Compound  Symmetry  Method  Result
MgAs4(101) with a SrBiO3(011) overlayer  -  ML-r²SCAN+rVV10  dipole-induced potential shift at the interface -1.02 eV
tetragonal Sr3Pd2  #127  ML-r²SCAN  absorption cross section per particle volume (C_abs/V) for a small sphere immersed in water, 400 to 700 nm 27.1 μm²/μm³
orthorhombic Na3ClBr2  #71  ML-r²SCAN+rVV10 shifted to the HSE06 gap  η_max of an ideal 0.5 μm thick solar cell (direct transitions only) 0.1 %
triclinic Sr2Mo2O4(OH)F7  #1  ML-r²SCAN  elastic modulus (E) 58 GPa
cubic CdS(110) with a Nb5N6(0001) overlayer  -  ML-r²SCAN+rVV10  minimum distance across the interface d_min 2.48 Å
orthorhombic ScGaInSn  #47  ML-r²SCAN  −ε′/ε″ (633 nm) 0.49
U2Co3Al  P63/mmc  ML-r²SCAN  absorption cross section per particle volume (C_abs/V) for a small sphere immersed in water, 400 to 700 nm 9.1 μm²/μm³
monoclinic Mn2Pd3Cu2  #12  ML-r²SCAN  √⟨v_F²⟩ 5.12 ×10⁵ m/s
triclinic LuV4In3Se4S12  #2  ML-r²SCAN  hole Fröhlich coupling constant 1.71
rhombohedral Ca16Fe3Ru3  #160  ML-r²SCAN  K 27 GPa
tetragonal AlZr4Rh5  #123  ML-r²SCAN  imaginary part of the interband dielectric function at 1 eV 25.1
monoclinic Sc3Ag2Sn4  #12  ML-r²SCAN  atomization energy per atom with SOC 3.75 eV per atom